Rough figures, taken from calculations and perturbed at random.

Modelling a Zn vacancy defect paired with N replacing O in GaInO4Zn (P2/m, atomically ordered alloy) (remark: the host may rearrange around N_O–v_Zn(+5); N_O–v_Zn(+5) may not be converged; N_O–v_Zn(+3) can rearrange into a lower defect; the host may rearrange around N_O–v_Zn(+3); N_O–v_Zn can rearrange into a lower defect) with approximate HSE, one finds that the E_CBM - E(5+/3+) is 2.40 eV.
Our approximate r²SCAN estimate of the partitioning energy (bulk Si0.5Ge0.5 minus bulk Si) for interfacial Cu_i in Si0.5Ge0.5/Si(110) (1.19×10¹⁴/cm²) (remark: the alloy is an ordered stand-in) is 0.1 eV.
With exchange and correlation described by approximate r2SCAN+rVV10 with HSE06 band edges, the valence band discontinuity ΔEv (positive if higher in MoSSe) for 1L-MoSTe/1L-MoSSe (remark: this method failed a lab check: barrier for holes) is about -1.04 eV.
Approximate HSE06+SOC puts the valence band discontinuity ΔEv (positive if higher in In0.625Al0.375As) for In0.625Al0.375As/In0.8125Ga0.1875P (substrate: InP(001)) at 0.21 eV.
The approximate r²SCAN prediction for the migration barrier ΔEm in all three dimensions (upper limit) of Ru migration by the interstitial mechanism in SiC (P63mc, 4H, charge +2) is about 3.96 eV.
The approximate r²SCAN strongest segregation energy for the Co(Hg) alloy at 400 K is about -1.50 eV.
The approximate HSE migration barrier Em in the [0 0 1] direction for Cr_i diffusion in O2Sn (P42/mnm, rutile, q=+3, unpaired electrons: 3) (remark: By the program's test, r2SCAN's top is a crossing of two electronic states, and not a smooth saddle) is 1.73 eV.
The approximate HSE06 (VASP, unrelaxed) number for the ΔE_seg (bulk reference) of As for Si in plane 2 (site 7, with 2 Ti and 4 Si as neighbours) at a contact of amorphous Ti0.50Si0.50 on Si, wide sample 1 is about -0.6 eV.
Turning to Si replacing Hf paired with Lu replacing Hf in monoclinic HfO2 (P21/c) (remark: the host may rearrange around Lu_Hf–Si_Hf(+1)), the approximate HSE Eb for Fermi level at the host's own trapped hole's level (energy cost of separating the pair) amounts to 0.50 eV.
If you need the ideal work of separation for Ag(001) on BaF2(111) (fluorite structure) (remark: this method failed a lab check: a work of adhesion's change between two substrates), approximate r2SCAN+rVV10 gives about 0.5 J m-2.
Turning to Mn_i diffusion in Ga2O3 (C2/m, β-phase, q=+3, unpaired electrons: 4), the approximate r²SCAN migration barrier Em in the [0 1 0] direction amounts to about 0.51 eV.
Based on approximate HSE, the Eb for neutral pair from neutral constituents (energy cost of separating the pair) for a Zn vacancy defect paired with Mg replacing Zn in zincite (OZn) is estimated at 0.00 eV.
The approximate HSE Eb for neutral pair from neutral constituents (energy cost of separating the pair) for Ta replacing Zr paired with Si replacing Zr in monoclinic O2Zr is 0.09 eV.
The approximate HSE number for the metastable E(-/2-) - E_VBM of a vacancy paired with a vacancy in Ge-I is about 0.28 eV.
Note on Ru-doped hcp-Co at 450 K: ΔG_seg (bulk → GB) with approximate r²SCAN is -0.1 eV.
The short answer is that the approximate HSE change in the band-edge discontinuities (Ge side minus Si side) for Sn in place of Ge or Si at the interface of Ge on Si(001) (1.69×10¹⁴ per cm²) is -0.01 eV.
